crystal; space group; case; method; remark; result
TaN; Fm-3m; (110) surface; ML-RPBE; -; DFT-RPBE adsorption energy E_ads of H -0.50 eV
AlC2P; I-42d, no. 122; -; ML-DFT-PBEsol; -; ΔHf -0.12 eV per atom
BaCdSiTe4; I222, no. 23; -; ML-r2SCAN+rVV10; -; conduction-band effective mass 0.36 m_0
NbPt2 contact on O-terminated diamond (111); -; -; ML-DFT-r2SCAN; -; specific interface energy γi -2.85 J m-2
Y5O4(SiO3)2Cl3; C2/m, no. 12; -; ML-DFT-HSE06; -; high-frequency dielectric constant 3.31
Pd7AgSe2; I4/mmm; (100) surface; ML-r2SCAN+rVV10; -; surface energy per unit area 1.24 J m-2
Ag2ZnAl2S5; Cm, no. 8; -; ML-DFT-r2SCAN; without LO-TO splitting; highest Γ-point phonon frequency 487 cm-1
Ge in W at 900 K; -; -; ML-DFT-r2SCAN; -; intergranular segregation free energy -1.47 eV
film of Ti3Mn on a-ZrO2; -; -; ML-DFT-r2SCAN; "a learned potential made the glass; this method failed a lab check"; effective workfunction Φ_eff 3.74 eV
Ba2Tm3Sc3Te12; C2/m, no. 12; (131)-oriented surface; ML-DFT-r2SCAN; -; WF 5.10 eV
tetragonal HfSiS (001)/SiC (110) (F-43m); -; -; ML-r2SCAN+rVV10 with HSE06 band edges; this method failed a lab check; barrier height ΦBn 0.52 eV
TiInN2; P6_3/mmc, no. 194; -; ML-DFT-r2SCAN; -; predicted band gap 0.00 eV
SrCa2YNiFeNb2O12; Cc, no. 9; (221)-oriented surface; ML-DFT-r2SCAN; -; surface energy per unit area 1.26 J m-2
K10VCr3NiBr18Cl6; P312, no. 149; -; ML-DFT-HSE06; -; predicted band gap 2.63 eV
MgMnSc3SbS8; Pmm2, no. 25; -; ML-DFT-HSE06; -; ΔHf -1.58 eV per atom
TiVO4(NO3); P2_1/c, no. 14; -; ML-r2SCAN and r2SCAN+rVV10; -; high-frequency dielectric constant 4.07
Sr2As2O6; P2_1/c, no. 14; O vacancy; ML-r2SCAN with HSE06 band edges; further charges may be stable; (+/0) CTL above the VBM 1.59 eV
SrVO2(SeO3)F; Pbca, no. 61; vanadium-site Mo, in the growth environment that most promotes this defect; ML-r2SCAN with HSE06 band edges; further charges may be stable; formation energy for EF in the middle of the band gap -0.29 eV
LuRhPt2; Pnma, no. 62; -; ML-DFT-r2SCAN; -; ΔHf -0.93 eV per atom
K2Ag2TiTe4; I222; -; ML-r2SCAN+rVV10; -; ΔHf -0.76 eV per atom
H10C15O2; P321; -; ML-r2SCAN+rVV10; -; conduction-band effective mass 5.0 m_0
CdSO3; P2_1/c, no. 14; neutral S vacancy, sulfur-rich environment; ML-DFT-r2SCAN; -; E_f 4.37 eV
a-Al0.85La0.15O0.797N0.468; -; -; ML-DFT-r2SCAN; a learned potential made the glass; static dielectric constant ε0 12.3
a-Zn0.9Mg0.1O/GaN gate stack; -; -; ML-r2SCAN with hybrid band edges; "a learned potential made the glass; this method failed a lab check"; electron tunneling barrier -0.60 eV
Sr4Ca4GaBiPt2; Imm2; -; ML-DFT-r2SCAN; -; ΔHf -0.70 eV per atom
Sr2NiAu2; P-6m2, no. 187; -; ML-DFT-r2SCAN; -; shear modulus G 21.2 GPa
WGeP; C2/m, no. 12; (20-1)-oriented surface; ML-DFT-PBEsol; -; surface energy per unit area 1.63 J m-2
Ir; Im-3m, no. 229; single ruthenium impurity atom; ML-DFT-r2SCAN; -; solution energy relative to the elemental solute -0.12 eV
YFe6Ge6; P6/mmm, no. 191; iron–yttrium anti-site defect pair, charge: 0; ML-DFT-r2SCAN; -; energy required to interchange two atoms on nearby lattice sites 2.67 eV
hexagonal perovskite Ba5Ta4O15 (0001)/orthorhombic PtF4 (110) heterostructure; -; -; ML-r2SCAN+rVV10 with HSE06 band edges; -; VBO (film − the substrate) 1.18 eV
a-(BaO)0.87(Y2O3)0.13; -; -; ML-DFT-r2SCAN; a learned potential made the glass; static dielectric constant ε0 17.5
interface between Ir (001) and 4H-structured SiC (11−20); -; -; ML-r2SCAN+rVV10 with HSE06 band edges; -; barrier height ΦBn 1.78 eV